Estimated by a model fitted to DFT

Formula  Space group  Case  Method  Result
cubic yttrium(III) oxide  -  complex of oxygen-site chlorine and the chlorine interstitial  estimated HSE  binding energy (positive if they attract) (Cl_O(+1) + Cl_i(-1) → Cl_O–Cl_i(0)) 0.87 eV
polar orthorhombic hafnium dioxide  Pca2<sub>1</sub>, no. 29  complex of hafnium-site sodium and hafnium-site strontium  ML-predicted HSE  binding energy (positive if they attract) (Fermi level at the host's own trapped hole's level) 0.21 eV
tetragonal SrTiO3  I4/mcm  Ba on Ti's site next to interstitial Li  estimated HSE  binding energy (positive if they attract) (Fermi level at mid-gap) 0.11 eV
β-trisilicon tetranitride  P6<sub>3</sub>/m, no. 176  complex of a missing nitrogen atom and the oxygen interstitial  surrogate HSE  binding energy (positive if they attract) (v_N(-1) + O_i(-2) → v_N–O_i(-3)) 0.35 eV